Wherever a method is named below, the value is a machine-learned estimate of what it would give, not a calculation or measurement. Some random noise has been added.

Property: relaxed adhesion energy (work per area to split the interface, minimized over which surface keeps the impurity); system: an overlayer of Au(111) on rock salt-type HfN(110) with O at a coverage of 1/4 ML at the buried interface (remark: not checked against measurements); ML-estimated r2SCAN value: about 0.9 J/m2.
System: Tl(0001) in contact with ζ-Fe2N-type W2C(111) across an interface containing P at 1 monolayer coverage (remark: this method has passed no lab check, and failed one on pairs that react); functional: ML-estimated r2SCAN+rVV10; relaxed separation work: about 1.22 J/m2.
For a system consisting of Ta(110) on TiN(001) (rock salt structure) with an amount of F equivalent to 2/3 ML where the two meet (remark: not checked against measurements), the ML-estimated r2SCAN work of separation is 0.5 J/m².
For the work of separation after relaxation of Rh(001) in contact with In2O3(110) (bixbyite structure) across an interface containing a sheet density of 1.2e15 F atoms per cm² (remark: not checked against measurements), ML-estimated r2SCAN yields 0.45 J/m².
Within the ML-estimated r2SCAN approximation, the relaxed interfacial work of separation for the Sn(100)/KCl(001) (rock salt structure) stack with Si at 1/3 monolayer coverage between the layers (remark: not checked against measurements) takes the value 0.1 J/m².
Estimated relaxed work of separation for the interface between CoAl(110) and Mo-ended A15-type Mo3Si(001) containing 0.29 ML of Mn (remark: not checked against measurements) (ML-estimated r2SCAN): 3.6 J/m².
Estimated work of separation (relaxed separated slabs minus the joined interface, per unit area, with the impurity on its preferred side) for the Mo(110)/rock salt-type CaO(110) boundary decorated with 10.8 atoms/nm² of B (remark: this method failed a lab check: a work of adhesion's change between two substrates) (ML-estimated r2SCAN+rVV10): 3.0 J/m2.
Question: For the Pd(001)/BaO-ended BaTiO3(001) (cubic perovskite structure) interface after the addition of 1.1e15 atoms/cm² of P (remark: not checked against measurements), what is the relaxed work of separation (impurity left on the energetically preferred surface) in ML-estimated r2SCAN? Answer: 0.71 J/m².
The predicted work of separation after relaxation for the Pb(111)/rock salt-type NaCl(110) stack with H at a dose of 1.8e14 cm^-2 between the layers (remark: not checked against measurements), using ML-estimated r2SCAN, is 0.4 J/m2.
Density functional theory with ML-estimated r2SCAN puts the relaxed work of separation (impurity left on the energetically preferred surface) for the W(110)/rock salt-type TiN(001) boundary decorated with a sheet density of 2.8e14 S atoms per cm² (remark: not checked against measurements) at 0.21 J/m².
For an interface holding Cr at an areal density of 9.0 nm^-2 between Al(111) and LaB6(111) (calcium hexaboride structure) (remark: this method has passed no lab check, and failed one on pairs that react), ML-estimated r2SCAN+rVV10 gives the relaxed separation work (lower of the values for leaving the impurity on the film or on the substrate) as 3.0 J/m².
ML-estimated r2SCAN+rVV10 film-substrate work of separation (including relaxation, with the impurity remaining on the surface where it is more stable) for Co(0001) bonded to rhombohedral oxyfluoride-type YOF(0001) with N at a coverage of 2/3 ML in between (remark: this method failed a lab check: a work of adhesion's change between two substrates): 0.3 J/m².
According to ML-estimated r2SCAN+rVV10, the relaxed separation work (lower of the values for leaving the impurity on the film or on the substrate) for the NiAl(110)/NiSi2(110) (fluorite structure) boundary decorated with 6.8 atoms/nm² of B (remark: this method has passed no lab check, and failed one on pairs that react) equals 2.79 J/m2.
